Values estimated by a neural network for known or invented materials (not calculations)

crystal & method & remark & estimated gap with tail states [eV] \\
\hline
lanthanum silicon scandium aluminum oxide glass (La$_{0.51}$Si$_{0.37}$Sc$_{0.06}$Al$_{0.06}$O$_{1.685}$) & ML-r2SCAN & a learned potential made the glass & 4.46 \\